{"compound": "PbP2O4", "space_group": "No. 14", "method": "ML-r²SCAN", "valence-band density-of-states effective mass [mₑ]": 2.79}
{"compound": "Sc5Y3", "space_group": "No. 65", "method": "ML-r²SCAN", "luminous transmittance of a 10 nm thick film [%]": 35.7}
{"compound": "PtTiSi4", "space_group": "No. 123", "method": "ML-r²SCAN", "tensile modulus [GPa]": 152}
{"compound": "K3ReClF6", "space_group": "P4/mbm", "method": "ML-HSE06", "refractive index (RI)": 1.474}
{"compound": "La3Ti9Ni9Te3O4", "space_group": "No. 227", "method": "ML-r²SCAN", "largest frequency gap in the phonon band structure [cm⁻¹]": 67}
{"compound": "Rb3OBr", "space_group": "No. 194", "method": "ML-HSE06", "normal-incidence reflectance below the band gap": 0.0608}
{"compound": "HoScSeS2", "space_group": "Pnma", "method": "ML-r²SCAN", "remark": "4f moments left out", "magnetic moment [μB/atom]": 0.000}
{"compound": "GaS", "space_group": "P-6m2", "method": "ML-r²SCAN and r²SCAN+rVV10", "ionic contribution to the dielectric constant": 2.18}